Estimated by a model fitted to DFT

Within ML-predicted r²SCAN+rVV10, hexagonal PbI₂ (0001) grown on cubic AlP (111)B is found to have an ideal work of separation (W_sep) of 0.21 J m-2.
Pm-3m PaIr3(110) on Pnma SrSnO3(001) was studied in ML-predicted r²SCAN+rVV10 (remark: this method failed a lab check: work of separation), where its ideal work of separation (W_sep) equals 2.92 J m-2.
Fm-3m YSe(100) on I4/mmm Rb2CaH4(001) was studied in ML-predicted r²SCAN+rVV10 (remark: this method failed a lab check: work of separation), where its ideal work of separation (W_sep) equals 0.31 J m-2.
Within ML-predicted r²SCAN+rVV10, Pm-3m ThRh3(111) on R-3m Pt2Te3(0001) is found to have an ideal work of separation (W_sep) of 2.06 J m-2.
hexagonal Be (101̄0) grown on orthorhombic Zr₂Se (110) was studied in ML-predicted r²SCAN+rVV10, where its ideal work of separation (W_sep) equals 3.29 J m-2.
hcp Lu (0001) grown on CsCl-type SmRh (111) was studied in ML-predicted r²SCAN+rVV10, where its ideal work of separation (W_sep) equals 3.36 J m-2.
MAX-phase V₂GaC (0001) grown on orthorhombic GeAsSe (001) was studied in ML-predicted r²SCAN+rVV10 (remark: this method failed a lab check: work of separation), where its ideal work of separation (W_sep) equals 2.49 J m-2.
cubic La₂Hf₂O₇ (110) grown on monoclinic PbTi₃O₇ (100) was studied in ML-predicted r²SCAN+rVV10, where its ideal work of separation (W_sep) equals 1.36 J m-2.